Estimated by a model fitted to DFT

| formula | functional | remark | W_sep [J/m2] |
|---|---|---|---|
| hexagonal Nb2GaC(0001) on top of rhombohedral LiPb(11-20) | surrogate r²SCAN+rVV10 | - | 2.42 |
| scheelite-type CaWO4(001) on top of orthorhombic MgSiN2(010) | surrogate r²SCAN+rVV10 | - | 2.36 |
| face-centered cubic Ni(100) on top of anti-ThCr2Si2-type La2BiO2(103) | surrogate r²SCAN+rVV10 | - | 1.95 |
| L12 Ni3Si(110) on top of tetragonal Ba2OTe(001) | surrogate r²SCAN+rVV10 | this method failed a lab check: work of separation | 1.63 |